Machine-learning estimates, not calculations

surrogate r²SCAN+rVV10 gives P21/c Pd7Se2(001) on Pm-3m LaPb3(100) a work of separation of 2.41 J m-2.

surrogate r²SCAN+rVV10 predicts that cubic La (100)/cubic MgPd (111) has a work of separation of 2.99 J m-2.